formula & symmetry & case & method & energy of formation [eV] \\
\hline
KAl(HPO3)2 & Cmc2_1, no. 36 & neutral H vacancy, H-rich regime & ML-r2SCAN+U & 2.70 \\
Ca3Zr3GeO14 & P-4, no. 81 & neutral O vacancy, O-rich regime & ML-DFT-r2SCAN & 0.40 \\
Nb5VGe5 & I-4m2, no. 119 & neutral Ge vacancy, Ge-rich regime & ML-DFT-r2SCAN & 1.70 \\
Hg2Ta2O7 pyrochlore & - & neutral O vacancy, O-rich regime & ML-r2SCANh & 1.78 \\